Approximate values: calculated results with some random noise added.

In approximate r2SCAN (VASP, relaxed, k points: 4), the segregation energy relative to the bulk associated with the Ge-site P impurity in the a-Ti₀.₃₃(Si,Ge)0.67 contact layer on Si₀.₅Ge₀.₅ (sample 3, site 5, coordination shell: 3 Ti, 2 Si) is about -1.2 eV.
We report the approximate r2SCAN (VASP, relaxed, spin orbit: False) segregation energy relative to the bulk for In substituting for Si in plane 3 (site 3, 4 Si neighbors) at the a-Ni₀.₅₀Si₀.₅₀/Si interface, sample 3 as -0.43 eV.
For the segregation energy relative to the bulk of In for Si in plane 3 (site 1, with 4 Si as neighbours) at a contact of amorphous Ti0.50Si0.50 on Si, sample 11, approximate r2SCAN (Ansatz, unrelaxed, spin orbit: False) yields about -0.74 eV.
The segregation energy relative to the bulk obtained with approximate HSE06 with spin–orbit coupling for As substituting for Si in atomic layer 1 (site 1, coordinated by 1 Ti, 1 Ge and 2 Si) in sample 3 of an amorphous Ti₀.₅₀(Si,Ge)0.50 contact on Si₀.₅Ge₀.₅ is -1.5 eV.
